## HfF4 (space group C2/c)
ML-DFT-r2SCAN results
longitudinal elastic wave velocity (v_l): 5.43 km s⁻¹

## Li4Y4Ge3H3 (space group R-3m)
ML-DFT-r2SCAN results
longitudinal elastic wave velocity (v_l): 5.47 km s⁻¹

## ZnGaPO (space group P2_1/c)
ML-DFT-r2SCAN results
longitudinal elastic wave velocity (v_l): 5.52 km s⁻¹

## Ba3SbP (space group R3m)
ML-r²SCAN+rVV10 results
longitudinal elastic wave velocity (v_l): 3.09 km s⁻¹

## Pd2SIn (space group P4/mmm)
ML-DFT-r2SCAN results
longitudinal elastic wave velocity (v_l): 4.22 km s⁻¹

## Ce9Sc3Be2In18Pd (space group Pmm2)
ML-DFT-r2SCAN results
longitudinal elastic wave velocity (v_l): 3.85 km s⁻¹

## Zr2Mg3Ni2 (space group Cmmm)
ML-DFT-r2SCAN results
longitudinal elastic wave velocity (v_l): 5.13 km s⁻¹

## TaNi6Zn (space group P4/mmm)
ML-DFT-r2SCAN results
longitudinal elastic wave velocity (v_l): 5.69 km s⁻¹

## CaLaBi (space group I4/mmm)
ML-r²SCAN+rVV10 results
longitudinal elastic wave velocity (v_l): 3.53 km s⁻¹

## V9InCo2Sn2 (space group P2_1/m)
ML-DFT-r2SCAN results
longitudinal elastic wave velocity (v_l): 5.51 km s⁻¹

## Sc2GeTe (space group R-3m)
ML-r²SCAN+rVV10 results
longitudinal elastic wave velocity (v_l): 5.06 km s⁻¹

## Ca4IrGa12 (space group Im-3m)
ML-DFT-r2SCAN results
longitudinal elastic wave velocity (v_l): 4.36 km s⁻¹

## Li3Cu3As2PO12 (space group P1)
ML-r²SCAN+U results
longitudinal elastic wave velocity (v_l): 5.31 km s⁻¹

## MnAl7 (space group Fm-3m)
ML-DFT-r2SCAN results
longitudinal elastic wave velocity (v_l): 7.08 km s⁻¹

## Nb3Mo7 (space group C2/m)
ML-DFT-r2SCAN results
longitudinal elastic wave velocity (v_l): 6.27 km s⁻¹

## Ca2LaCu2AlO7 (space group P1)
ML-DFT-r2SCAN results
longitudinal elastic wave velocity (v_l): 6.50 km s⁻¹

## Sc2Co2Si3 (space group Cmcm)
ML-DFT-r2SCAN results
longitudinal elastic wave velocity (v_l): 7.70 km s⁻¹

## Zr18Al3V2Fe (space group C2/m)
ML-DFT-r2SCAN results
longitudinal elastic wave velocity (v_l): 4.95 km s⁻¹

## Mg3Cu2Pd2 (space group Cmmm)
ML-DFT-r2SCAN results
longitudinal elastic wave velocity (v_l): 4.64 km s⁻¹

## Pb2FeTaO6 (space group P2_1/m)
ML-r²SCAN+U results
longitudinal elastic wave velocity (v_l): 4.76 km s⁻¹

## Sr3Mn2Ge4O14 (space group P2/c)
ML-r²SCAN+U results
longitudinal elastic wave velocity (v_l): 5.36 km s⁻¹

## FrOsF6 (space group R-3m)
ML-DFT-r2SCAN results
longitudinal elastic wave velocity (v_l): 2.19 km s⁻¹

## SrCaTi4GePb2 (space group P2/m)
ML-DFT-r2SCAN results
longitudinal elastic wave velocity (v_l): 3.97 km s⁻¹

## SmIr4B4 (space group P4_2/n)
ML-DFT-r2SCAN results
longitudinal elastic wave velocity (v_l): 5.08 km s⁻¹

## CsBiSiO4 (space group P2_1/m)
ML-DFT-r2SCAN results
longitudinal elastic wave velocity (v_l): 2.97 km s⁻¹

## Sr2H7C12Cl5F2 (space group P4/nmm)
ML-DFT-r2SCAN results
longitudinal elastic wave velocity (v_l): 4.36 km s⁻¹

## Y5ScMg6 (space group Immm)
ML-DFT-r2SCAN results
longitudinal elastic wave velocity (v_l): 4.99 km s⁻¹

## Ba3SrCa2CuBi4 (space group P3m1)
ML-r²SCAN+rVV10 results
longitudinal elastic wave velocity (v_l): 2.99 km s⁻¹

## Ti9AlGaAu2C5 (space group P-42m)
ML-DFT-r2SCAN results
longitudinal elastic wave velocity (v_l): 6.64 km s⁻¹

## Mg6Au2Al (space group Immm)
ML-DFT-r2SCAN results
longitudinal elastic wave velocity (v_l): 4.21 km s⁻¹

## K8CdHgCl12 (space group P3m1)
ML-r²SCAN+U+rVV10 results
longitudinal elastic wave velocity (v_l): 3.52 km s⁻¹

## Pt2MnIn (space group I4/mmm)
ML-DFT-r2SCAN results
longitudinal elastic wave velocity (v_l): 4.20 km s⁻¹